Estimated by a model fitted to DFT

Crystal; Theory; Remark; W_sep [J/m2]
MgPd(110)/V2O5(001) interface; ML-estimated r2SCAN+rVV10; this method failed a lab check: work of separation; 1.8
CuAu(101)/AlTaO4(001) interface; ML-estimated r2SCAN+rVV10; this method failed a lab check: work of separation; 1
LuIr2(100)/ZrSiSe(001) interface; ML-estimated r2SCAN+rVV10; -; 1.6
rhombohedral MoS2(0001)/CaIr2P2(0001) interface; ML-estimated r2SCAN+rVV10; -; 0.8
ScSi(010)/ScB2(11-20) interface; ML-estimated r2SCAN+rVV10; -; 2.6
TiH2(112)/NiAs(10-10) interface; ML-estimated r2SCAN+rVV10; -; 1.9
P6222 TaGe2(10-11) on Fm-3m Rh(111); ML-estimated r2SCAN+rVV10; -; 3.9
TiSb2(112)/B13C2(0001) interface; ML-estimated r2SCAN+rVV10; -; 2.7
Cu(110)/BaMg2Sb2(0001) interface; ML-estimated r2SCAN+rVV10; this method failed a lab check: work of separation; 1.8
Co2Si(001)/GaSb(110) interface; ML-estimated r2SCAN+rVV10; this method failed a lab check: work of separation; 2.3
VRh3(100)/CdF2(110) interface; ML-estimated r2SCAN+rVV10; this method failed a lab check: work of separation; 2
Pm-3m BaMoO3(100) on Pnnm In4Se3(010); ML-estimated r2SCAN+rVV10; this method failed a lab check: work of separation; 0.7